Task: estimate the ML-r²SCAN+rVV10 with HSE06 band edges result for substitutional iodine on the oxygen site in ZnP₂O₄ [P2₁/c] (remark: further charges may be stable).
Answer: (+/0) level relative to the valence band maximum 2.9 eV